Estimated by a model fitted to DFT

crystal  method  remark  work of separation [J m⁻²]
P4/nmm LaSF(101) on Fm-3m CaF2(110)  estimated r²SCAN+rVV10  -  0.66
K(111) on LaSn₃(111)  estimated r²SCAN+rVV10  -  0.7
Ti₃O(0001) on Cu₃Al(100)  estimated r²SCAN+rVV10  -  3.98
hexagonal C(0001) on t-HfO₂(101)  estimated r²SCAN+rVV10  this method failed a lab check: work of separation  0.37
LaGaO₃(100) on Li₂O(111)  estimated r²SCAN+rVV10  -  0.7
P-421c Pd4S(001) on Im-3m Nb(110)  estimated r²SCAN+rVV10  -  4.39
Cmcm YGe3(010) on I4/mmm Sr2TiO4(110)  estimated r²SCAN+rVV10  this method failed a lab check: work of separation  1.37
NbP(101) on Pt₂Si₃(0001)  estimated r²SCAN+rVV10  -  2.6
YPt₃(110) on Rb₂O(111)  estimated r²SCAN+rVV10  this method failed a lab check: work of separation  1.15
MgAl₂Se₄(0001) on rhombohedral InSe(0001)  estimated r²SCAN+rVV10  -  0.25
Ti-ended Ti₃AlC₂(0001)–Al(111) interface  estimated r²SCAN+rVV10  this method has passed no lab check, and failed one on pairs that react  3.68
NiGe(001) on t-ZrO₂(100)  estimated r²SCAN+rVV10  this method failed a lab check: work of separation  1.52
Al(111) on V₂AlC(0001)  estimated r²SCAN+rVV10  -  4.8
GaAs(110) on LaAsTe(001)  estimated r²SCAN+rVV10  -  0.56
CuAu₃(111) on ZnF₂(101)  estimated r²SCAN+rVV10  this method failed a lab check: work of separation  0.67
Pd₇Se₄(010) on Sr₂SnS₄(100)  estimated r²SCAN+rVV10  this method failed a lab check: work of separation  1.02
HfN(001)–V(110) interface  estimated r²SCAN+rVV10  this method has passed no lab check, and failed one on pairs that react  3.63
Ti₂AlN(0001) on HgPo(110)  estimated r²SCAN+rVV10  -  3.12
Cu₁₅Si₄(100) on AuZn(100)  estimated r²SCAN+rVV10  -  2.7
AlB₂(0001) on AlInN₂(100) [wurtzite (11-20)]  estimated r²SCAN+rVV10  this method failed a lab check: work of separation  2.49
Y₂Si₂O₇(111)–Ce(001) interface  estimated r²SCAN+rVV10  this method failed a lab check: a work of adhesion's change between two substrates  1.39
FeCo(110) on Zr₅Ge₃(0001)  estimated r²SCAN+rVV10  -  3.46
Nb₆C₅(110) on ScSi(001)  estimated r²SCAN+rVV10  -  2.62
P6/mmm TiB2(10-12) on I4/mmm Ba2ZnN2(101)  estimated r²SCAN+rVV10  this method failed a lab check: work of separation  2.41
Ta₆S(001) on Nb₄AlC₃(0001)  estimated r²SCAN+rVV10  -  4.19
ZrC(100) on rock-salt NbN(100)  estimated r²SCAN+rVV10  -  1.63
PbBrF(001) on Bi₂Se₃(0001)  estimated r²SCAN+rVV10  -  0.18
Fd-3m ScNi2(110) on Fm-3m CaF2(110)  estimated r²SCAN+rVV10  this method failed a lab check: work of separation  1.51
V₂AlC(0001) on CoSn₂(101)  estimated r²SCAN+rVV10  -  3.5
ZrPtGe(100) on TiB₂(101̄1)  estimated r²SCAN+rVV10  -  3.19
YbSi₂(112̄0) on hexagonal CdSe(101̄0)  estimated r²SCAN+rVV10  this method failed a lab check: work of separation  0.89
Pm-3m YbHg(110) on R-3m HgIn(11-20)  estimated r²SCAN+rVV10  -  1.78